Output of a DFT surrogate for materials that may not exist.

We ran ML-r²SCAN, quasi-harmonic to first order on TaMn4NbFe4 (Pnma) and found that its mean linear thermal expansion coefficient at room temperature from r2SCAN is 9.9 ppm/°C. When Pt2Al (Pnnm, orthorhombic) is calculated with ML-r²SCAN, quasi-harmonic to first order, the mean linear thermal expansion coefficient at room temperature from r2SCAN is 9.5 ppm/°C. We ran ML-r²SCAN, quasi-harmonic to first order on Ti6C2N5 (I4/m, tetragonal) and found that its mean linear thermal expansion coefficient at room temperature from r2SCAN is 7.3 ppm/°C. We ran ML-r²SCAN, quasi-harmonic to first order on La6IrSe12 (P2_13, cubic) and found that its mean linear thermal expansion coefficient at room temperature from r2SCAN is 12.7 ppm/°C. We ran ML-r²SCAN, quasi-harmonic to first order on Mg2In2Po4Ru (C2) and found that its mean linear thermal expansion coefficient at room temperature from r2SCAN is 8.1 ppm/°C. When HfCuN2 (P4/nmm, tetragonal) is calculated with ML-r²SCAN, quasi-harmonic to first order, the mean linear thermal expansion coefficient at room temperature from r2SCAN is 8.2 ppm/°C. When Ca3Ga (Pnma, orthorhombic) is calculated with ML-r²SCAN, quasi-harmonic to first order, the mean linear thermal expansion coefficient at room temperature from r2SCAN is 18.5 ppm/°C. We ran ML-r²SCAN, quasi-harmonic to first order on NdNiGe (I4_1md, tetragonal) and found that its mean linear thermal expansion coefficient at room temperature from r2SCAN is 10.9 ppm/°C. When Nb4Rh2O (Fd-3m, cubic) is calculated with ML-r²SCAN, quasi-harmonic to first order, the mean linear thermal expansion coefficient at room temperature from r2SCAN is 7.0 ppm/°C. We ran ML-r²SCAN+rVV10 on KRb3CuTe8Ir3 (R-3m, rhombohedral) and found that its average linear thermal expansion coefficient at room temperature is 16.1 ppm/°C. We ran ML-r²SCAN on RaLa2O4 (Pnma, orthorhombic) and found that its average linear thermal expansion coefficient at room temperature is 11.8 ppm/°C. We ran ML-r²SCAN on MgAl9ZnSi4 (P1) and found that its average linear thermal expansion coefficient at room temperature is 14.8 ppm/°C. We ran ML-r²SCAN, quasi-harmonic to first order on CoIn (Pm-3m, cubic) and found that its mean linear thermal expansion coefficient at room temperature from r2SCAN is 15.9 ppm/°C. We ran ML-r²SCAN on zircon TbVO4 and found that its average linear thermal expansion coefficient at room temperature is 3.6 ppm/°C. When TiVGaC (P-3m1, trigonal) is calculated with ML-r²SCAN, quasi-harmonic to first order, the mean linear thermal expansion coefficient at room temperature from r2SCAN is 7.6 ppm/°C. We ran ML-r²SCAN, quasi-harmonic to first order on TiOsSb (F-43m, cubic) and found that its mean linear thermal expansion coefficient at room temperature from r2SCAN is 7.4 ppm/°C. When YPtSi3 (R-3, rhombohedral) is calculated with ML-r²SCAN, the average linear thermal expansion coefficient at room temperature is 8.5 ppm/°C. When SrGe2O5 (Cmce, orthorhombic) is calculated with ML-r²SCAN, the average linear thermal expansion coefficient at room temperature is 10.1 ppm/°C. We ran ML-r²SCAN, quasi-harmonic to first order on Fe5CuIn3 (P63/mcm) and found that its mean linear thermal expansion coefficient at room temperature from r2SCAN is 15.7 ppm/°C. When Al6PdC3 (P-4m2, tetragonal) is calculated with ML-r²SCAN, quasi-harmonic to first order, the mean linear thermal expansion coefficient at room temperature from r2SCAN is 7.5 ppm/°C. We ran ML-r²SCAN, quasi-harmonic to first order on MgGe5P (P4/mmm, tetragonal) and found that its mean linear thermal expansion coefficient at room temperature from r2SCAN is 10.7 ppm/°C. When Hf2Cu2Rh4B (I4/mmm, tetragonal) is calculated with ML-r²SCAN, quasi-harmonic to first order, the mean linear thermal expansion coefficient at room temperature from r2SCAN is 8.6 ppm/°C. We ran ML-r²SCAN on NbTcO4 (I4_1md, tetragonal) and found that its average linear thermal expansion coefficient at room temperature is 3.2 ppm/°C. We ran ML-r²SCAN, quasi-harmonic to first order on CaBi2O4 (Fdd2, orthorhombic) and found that its mean linear thermal expansion coefficient at room temperature from r2SCAN is 11.9 ppm/°C.